The following values are all machine-learning estimates of the named functional's results, rather than calculations or measurements. Some random noise has been added.

Entry for the MnSi/SiGe(001) heterointerface hosting a single Be atom replacing Si (remark: an idealized interface): ML-estimated r2SCAN bulk-to-interface segregation energy = about -1.5 eV.
The short answer is that the ML-estimated r2SCAN best-site segregation energy (interface minus semiconductor interior) for the LaGe/Si(001) interface with the C-on-Si substitution (remark: an idealized interface) is -0.14 eV.
Next is S at a site normally held by Si at an interface site in the WNi4/Si(111) stack (remark: an idealized interface), where ML-estimated r2SCAN puts the segregation energy (negative when the best interface site is more stable than a site inside the semiconductor) at -1.9 eV.
Result for a single Zn interstitial at the interface of ZrCr2 (relaxed from COD 1524738) on Si(001) (remark: an idealized interface), ML-estimated r2SCAN level, minimum segregation energy (interface minus semiconductor interior, at the most favourable site): -1.9 eV.
Estimated solute segregation energy (energy with the dopant at its preferred interface site less that with it in the semiconductor) for a single Au interstitial where HfN meets Si(110) (remark: an idealized interface) (ML-estimated r2SCAN): -2.0 eV.
In the ML-estimated r2SCAN description of a single W interstitial located at the Ge(111)/Mo2B (relaxed from COD 1511240) boundary (remark: an idealized interface), the segregation energy per dopant atom is -3.4 eV.
Applied to Ta at an interstitial site at the plane of contact between amorphous Hf0.6Mg0.4O1.6 and Si(001) (remark: an idealized interface; a learned potential made the glass), ML-estimated r2SCAN gives the interfacial segregation energy as about -0.2 eV.
The ML-estimated r2SCAN number for the segregation energy (best interface site versus semiconductor bulk, negative values favour pile-up) of Al at an interstitial site at the junction of Yb3Ge5 (AlB2 type with ordered vacancies) and Ge(111) (remark: an idealized interface) is -2.52 eV.
ML-estimated r2SCAN interfacial dopant segregation energy for the VPd3/SiGe(001) interface with an interstitial Cl atom (remark: an idealized interface): -2.0 eV.
The ML-estimated r2SCAN minimum segregation energy (interface minus semiconductor interior, at the most favourable site) for Se on a host lattice site placed at the Rh-on-Si(001) interface (remark: an idealized interface) is -1.7 eV.
